Properties predicted by machine learning:

## C<sub>8</sub>H<sub>7</sub>FO<sub>3</sub> in C2
ML-r²SCAN+rVV10 results
remark: without LO-TO splitting
top optical phonon: 3276 cm-1

## Ca2ThTi3N6 in Pmmn, (031) surface
ML-r²SCAN results
surface energy: 1.4 J/m2